Approximate values: calculated results with some random noise added.

The short answer is that the approximate DFT-HSE06 binding energy (positive if they attract) (Si_As(-1) + v_As(+1) → Si_As–v_As(0)) for the Si$_{\mathrm{As}}$-Vac$_{\mathrm{As}}$ complex in cubic boron arsenide (remark: Si_As–v_As(0) can rearrange into a lower defect; v_As(+1) can rearrange into a lower defect) is about 0.4 eV.
Within the approximate DFT-HSE06 approximation, the binding energy (positive if they attract) (Ca_Zr(0) + Sc_Zr(-1) → Ca_Zr–Sc_Zr(-1)) for the Ca$_{\mathrm{Zr}}$-Sc$_{\mathrm{Zr}}$ complex in monoclinic zirconia (P2$_{1}$/c) (remark: the host may rearrange around Ca_Zr–Sc_Zr(-1); the host may rearrange around Ca_Zr(0)) takes the value 0.26 eV.
The value we adopt for the approximate DFT-HSE06 binding energy (positive if they attract) (Al_Zr(0) + Mg_Zr(0) → Al_Zr–Mg_Zr(0)) of the Al$_{\mathrm{Zr}}$-Mg$_{\mathrm{Zr}}$ complex in m-zirconia (remark: the host may rearrange around Al_Zr–Mg_Zr(0)) is 0.72 eV.
Going by approximate DFT-HSE06, the binding energy (positive if they attract) (Fermi level at the valence band's top) for O on C's site next to O on C's site in 4H-SiC (P63mc) (remark: O_C–O_C(+4) may not be converged) should be about -1.72 eV.
Property: binding energy (positive if they attract) (S_N(+1) + v_B(-3) → S_N–v_B(-2)); system: the S$_{\mathrm{N}}$-Vac$_{\mathrm{B}}$ complex in boron nitride (BN) (F-43m) (remark: v_B(-3) may not be converged); approximate PBE0 value: about 4.25 eV.
With exchange and correlation described by approximate DFT-r2SCAN, the binding energy (positive if they attract) (S_O(0) + Zr_Si(-1) → S_O–Zr_Si(-1)) for S on O's site next to Zr on Si's site in alpha-quartz SiO2 (P3221) is about 0.65 eV.
We consider the As$_{\mathrm{Ge}}$-Vac$_{\mathrm{O}}$ complex in rutile germanium dioxide (P4$_{2}$/mnm), for which the approximate PBE0 binding energy (positive if they attract) (As_Ge(+1) + v_O(0) → As_Ge–v_O(+1)) is 1.21 eV.
Evaluating the binding energy (positive if they attract) (Fermi level at mid-gap) for the Ti$_{\mathrm{Al}}$-Zn$_{\mathrm{Al}}$ complex in corundum (alumina) with approximate DFT-HSE06 gives 1.08 eV.
For the Zn$_{\mathrm{Al}}$-Zr$_{\mathrm{Al}}$ complex in 2H-aluminum nitride, the approximate DFT-HSE06 binding energy (positive if they attract) (Zn_Al(-1) + Zr_Al(0) → Zn_Al–Zr_Al(-1)) is about 0.3 eV.
The approximate DFT-HSE06 result for the binding energy (positive if they attract) (Fermi level at the valence band's top) of the Al$_{\mathrm{Ga}}$-Vac$_{\mathrm{N}}$ complex in hexagonal gallium nitride is about 0.03 eV.
Density functional theory with approximate PBE0 puts the binding energy (positive if they attract) (Ca_Hf(0) + Sn_Hf(0) → Ca_Hf–Sn_Hf(0)) for the Ca$_{\mathrm{Hf}}$-Sn$_{\mathrm{Hf}}$ complex in monoclinic hafnium oxide (remark: the host may rearrange around Ca_Hf–Sn_Hf(0); the host may rearrange around Ca_Hf(0)) at about 0.4 eV.
The short answer is that the approximate DFT-r2SCAN binding energy (positive if they attract) (N_O(+4) + Zn_Sn(-1) → N_O–Zn_Sn(+3)) for the N$_{\mathrm{O}}$-Zn$_{\mathrm{Sn}}$ complex in rutile tin dioxide (remark: N_O(+4) may not be converged; the host may rearrange around N_O(+4)) is about 5.58 eV.
